Estimates, from a fitted model

For each compound: ML-estimated band gap [eV]; ML-estimated Debye temperature [K]; ML-estimated Young's modulus [GPa]
RbEuCl$_3$ 3.05 181 27
NaBi$_5$S$_8$ 0.99 197 50
NaV4Ag11O16 2.10 218 40
BaCeCo0.02Cu0.98S3 1.79 264 73
W0.4Pd0.6S2 1.53 181 34
V$_3$AgO$_8$ 1.81 384 90
CuAuCl4 1.61 148 20
In2CuS3.395Se0.105 1.51 254 62
HfZrGe2O8 5.58 559 250
K$_2$MgBi(SeH)Se$_3$ 1.66 172 27
Li$_2$Ti$_6$S$_{13}$ (C2/m) 0.61 357 71
Ca$_{1.2}$Mg$_{0.8}$RuO$_4$ 0.97 442 140
Y$_2$MnO$_5$ 2.01 503 190
Dy$_{0.5}$Eu$_{0.5}$CaO$_3$ (Pnma) 3.01 411 140
InSn$_2$AgO$_6$ 2.54 390 150
Al$_2$RbAgS$_4$ 3.22 239 38